Machine-learning estimates, not calculations

Ti(0001) in contact with O-terminated PtCoO2(0001) (delafossite structure) | ML-predicted r2SCAN+rVV10 (remark: this method has passed no lab check, and failed one on pairs that react) | work of separation: 6.8 J/m²
cubic ScPd3(100)/trigonal AgScSe2(10-12) | ML-predicted r2SCAN+rVV10 (remark: this method failed a lab check: work of separation) | work of separation: 1.76 J/m²
tetragonal TaTe4(100)/cubic Co2MnSi(111) | ML-predicted r2SCAN+rVV10 | work of separation: 2.12 J/m²
K(110) on In2O3(01−12) (corundum structure) | ML-predicted r2SCAN+rVV10 (remark: this method failed a lab check: a work of adhesion's change between two substrates) | work of separation: 0.96 J/m²